A fitted model's guesses for materials that may not exist (not first-principles results)

a-Al16Si14Sr9O61 by ML-DFT-r2SCAN (remark: a learned potential made the glass) -> static relative permittivity 7.6
Nb0.61P0.23B0.16O2.34 glass by ML-r2SCAN+rVV10 (remark: a learned potential made the glass) -> ρ 3.54 g/cm³